Properties predicted by machine learning for real and hypothetical materials (not simulated directly)

amorphous germanium-antimony-selenium (20 at.% Ge, 21 at.% Sb and 59 at.% Se)
functional: ML-r2SCAN+rVV10
remark: a learned potential made the glass
ΔEf: -0.17 eV atom⁻¹

Fm-3m RbBr(100) on Fd-3m Si(100), fit 3
functional: ML-r2SCAN+rVV10 with HSE06 band edges
VBM of RbBr relative to Si: -3.08 eV

Ba3NaO2 (space group Pmmn)
functional: ML-r2SCAN
remark: without LO-TO splitting
highest Γ-point phonon frequency: 344 cm^-1

ML SnSe2 contacted by RuAl(110)
functional: ML-r2SCAN+rVV10 with HSE06 band edges
remark: this method failed a lab check
φBn: 0.35 eV

RhVTa6 (space group I4/mmm)
functional: ML-r2SCAN
shear modulus of elasticity: 80 GPa

Cs4CrFe3Sn2S12 (space group C2/m)
functional: ML-r2SCAN
hole effective mass: 8.1 m₀

CrAgP2O7 (space group P21/c)
functional: ML-r2SCAN+U
remark: without LO-TO splitting
highest Γ-point phonon frequency: 1233 cm^-1

silver hexafluoroantimonate (AgSbF6) (space group R-3)
functional: ML-HSE06
electronic dielectric constant: 2.16

amorphous Nb68Ti19Hf13 oxide
functional: ML-r2SCAN+rVV10
remark: a learned potential made the glass
ΔEf: -3.03 eV atom⁻¹

Cs2Li2HfSe4 (space group C222), Li and Cs on each other's sites, charge: 0
functional: ML-r2SCAN
E_f (close antisite pair): 1.79 eV

Sn2Ir3Y (space group R3m)
functional: ML-r2SCAN
formation enthalpy: -0.48 eV atom⁻¹

V2ZrO5 (space group C2/c)
functional: ML-r2SCAN+rVV10
shear modulus of elasticity: 86 GPa

Cr2ZrSb20 (space group Fd-3m), Sb_i diffusion, path: the easiest
functional: ML-r2SCAN on a learned potential's paths
Em: 0.46 eV

Sr2Th2BeI14 (space group C2/c)
functional: ML-r2SCAN+rVV10
electron effective mass: 6.2 m₀

Ba0.5Sr0.5TiO3/NaSbO3 heterojunction, coherently strained to (001)-oriented BiAl0.25Sc0.75O3
functional: an ML model of a dielectric-dependent hybrid + SOC
remark: this method failed a lab check
CBM of NaSbO3 relative to Ba0.5Sr0.5TiO3: -1.15 eV

crystalline Mo3Be in contact with a-HfO2
functional: ML-r2SCAN
remark: a learned potential made the glass; this method failed a lab check
gate electrode EWF: 4.01 eV